Estimates, from a fitted model

For each compound: ML-estimated Debye temperature [K]; ML-estimated bulk modulus [GPa]; ML-estimated thermal conductivity [W/(m K)]
HfNbMo = 273 173 26.8
V<sub>6</sub>Ni<sub>6</sub>C [Fd-3m, no. 227] = 483 233 4.31
LaIr4P12 = 439 181 7.9
Ba<sub>3</sub>TiVO<sub>7</sub> = 359 96 1.48
MoPdSi = 408 214 9.2
Fe<sub>0.8</sub>Ga<sub>0.2</sub> = 394 143 27.5
Yb<sub>2</sub>Ir<sub>3</sub>Si<sub>4</sub> = 275 176 8.0
LiNi [Fd-3m] = 393 80 88
SrCu<sub>2</sub>As<sub>1.49</sub>Sb<sub>0.51</sub> = 233 64 13.0
Au₃Sn₇Dy = 185 77 15.1
TaSeO = 222 65 6.9
GdCoO<sub>3</sub> = 463 177 5.6
Sb<sub>2</sub>Se = 202 45.5 1.25
PPbSe<sub>2</sub> = 160 33.9 0.89
LaIrC<sub>2</sub> = 330 169 6.2
Nb<sub>5</sub>P<sub>2</sub>Al = 427 195 14.2
VPd7 = 303 193 26.1
CaAg<sub>2</sub>SnS<sub>2</sub>Se<sub>2</sub> = 173 38.1 0.468
YFe<sub>4</sub>Sn<sub>2</sub> = 315 96 5.8
Ni2Te2Y = 226 65 12.0
YbHfTiNbV = 198 84 11.0
Rb<sub>2</sub>Mg<sub>3</sub>S<sub>4</sub> = 280 32.2 1.66
TbGe2Au2 = 212 105 20.2
LaAu<sub>2</sub>Ru<sub>3</sub> = 237 158 12.1
Zn<sub>0.96</sub>Cu<sub>2.06</sub>Si<sub>0.41</sub>Hg<sub>0.06</sub>Ge<sub>0.57</sub>Se<sub>4</sub> = 260 69 1.46
Hf0.23Ta0.77B = 566 279 56
AlWRu<sub>2</sub> = 389 277 24.2
Nb0.95Ru1.05 = 315 237 21.0
Ba<sub>3</sub>P<sub>1.6</sub>As<sub>2.4</sub> = 214 37.4 0.98
YNi<sub>2</sub>Sn = 290 112 11.5
CdAl = 240 64 117
As<sub>2</sub>CSe = 165 15.3 4.52